{"compound": "bilayer NbMoS4", "method": "ML-r2SCAN+rVV10", "remark": "this method failed a lab check", "work of separation [J m⁻²]": 0.379}
{"compound": "Na₂Zr(OH)₆ in bilayer form", "method": "ML-r2SCAN+rVV10", "remark": "this method failed a lab check", "work of separation [J m⁻²]": 0.453}
{"compound": "ZnAs₂O₄ in bilayer form", "method": "ML-r2SCAN+rVV10", "remark": "this method failed a lab check", "work of separation [J m⁻²]": 0.353}
{"compound": "Zr₅As₂Te₄ in bilayer form", "method": "ML-r2SCAN+rVV10", "remark": "this method failed a lab check", "work of separation [J m⁻²]": 0.382}
{"compound": "bilayer Ta2S", "method": "ML-r2SCAN+rVV10", "remark": "this method failed a lab check", "work of separation [J m⁻²]": 0.622}
{"compound": "SrO in bilayer form", "method": "ML-r2SCAN+rVV10", "remark": "this method failed a lab check", "work of separation [J m⁻²]": 0.398}
{"compound": "RuOBr₂ in bilayer form", "method": "ML-r2SCAN+rVV10", "remark": "this method failed a lab check", "work of separation [J m⁻²]": 0.276}
{"compound": "Nb₂CuS₄ in bilayer form", "method": "ML-r2SCAN+rVV10", "remark": "this method failed a lab check", "work of separation [J m⁻²]": 0.404}
{"compound": "CuGa₆N₆H₄O₂ in bilayer form", "method": "ML-r2SCAN+rVV10", "remark": "this method failed a lab check", "work of separation [J m⁻²]": 0.427}
{"compound": "FeOCl in bilayer form", "method": "ML-r2SCAN+rVV10", "remark": "this method failed a lab check", "work of separation [J m⁻²]": 0.222}
{"compound": "HgO₂ in bilayer form", "method": "ML-r2SCAN+rVV10", "remark": "this method failed a lab check", "work of separation [J m⁻²]": 0.441}
{"compound": "bilayer Nb2AgS4", "method": "ML-r2SCAN+rVV10", "remark": "this method failed a lab check", "work of separation [J m⁻²]": 0.406}
{"compound": "LuPS₄ in bilayer form", "method": "ML-r2SCAN+rVV10", "remark": "this method failed a lab check", "work of separation [J m⁻²]": 0.228}
{"compound": "bilayer PbBi2Se4", "method": "ML-r2SCAN+rVV10", "remark": "this method failed a lab check", "work of separation [J m⁻²]": 0.294}
{"compound": "TaCrTe₂ in bilayer form", "method": "ML-r2SCAN+rVV10", "remark": "this method failed a lab check", "work of separation [J m⁻²]": 0.367}
{"compound": "bilayer ThNiTe4", "method": "ML-r2SCAN+rVV10", "remark": "this method failed a lab check", "work of separation [J m⁻²]": 0.346}
{"compound": "BaAs₂F₁₂ in bilayer form", "method": "ML-r2SCAN+rVV10", "remark": "this method failed a lab check", "work of separation [J m⁻²]": 0.232}
{"compound": "Fe(OH)₂ in bilayer form", "method": "ML-r2SCAN+rVV10", "remark": "this method failed a lab check", "work of separation [J m⁻²]": 0.590}
{"compound": "bilayer NiPS3", "method": "ML-r2SCAN+rVV10", "remark": "this method failed a lab check", "work of separation [J m⁻²]": 0.276}
{"compound": "TaRh₂Te₃ in bilayer form", "method": "ML-r2SCAN+rVV10", "remark": "this method failed a lab check", "work of separation [J m⁻²]": 0.378}
{"compound": "NbOCl₂ in bilayer form", "method": "ML-r2SCAN+rVV10", "remark": "this method failed a lab check", "work of separation [J m⁻²]": 0.218}
{"compound": "bilayer HfI2", "method": "ML-r2SCAN+rVV10", "remark": "this method failed a lab check", "work of separation [J m⁻²]": 0.257}
{"compound": "bilayer CaOI", "method": "ML-r2SCAN+rVV10", "remark": "this method failed a lab check", "work of separation [J m⁻²]": 0.239}
{"compound": "SrO₂ in bilayer form", "method": "ML-r2SCAN+rVV10", "remark": "this method failed a lab check", "work of separation [J m⁻²]": 0.390}
{"compound": "GeTi in bilayer form", "method": "ML-r2SCAN+rVV10", "remark": "this method failed a lab check", "work of separation [J m⁻²]": 0.405}
{"compound": "BaAsTe₃ in bilayer form", "method": "ML-r2SCAN+rVV10", "remark": "this method failed a lab check", "work of separation [J m⁻²]": 0.326}
{"compound": "CuSe₂Cl in bilayer form", "method": "ML-r2SCAN+rVV10", "remark": "this method failed a lab check", "work of separation [J m⁻²]": 0.284}
{"compound": "bilayer WSe2", "method": "ML-r2SCAN+rVV10", "remark": "this method failed a lab check", "work of separation [J m⁻²]": 0.350}
{"compound": "TaNi₂Te₂ in bilayer form", "method": "ML-r2SCAN+rVV10", "remark": "this method failed a lab check", "work of separation [J m⁻²]": 0.371}
{"compound": "Sb₂S₂O in bilayer form", "method": "ML-r2SCAN+rVV10", "remark": "this method failed a lab check", "work of separation [J m⁻²]": 0.352}
{"compound": "TaFe₂Te₂ in bilayer form", "method": "ML-r2SCAN+rVV10", "remark": "this method failed a lab check", "work of separation [J m⁻²]": 0.370}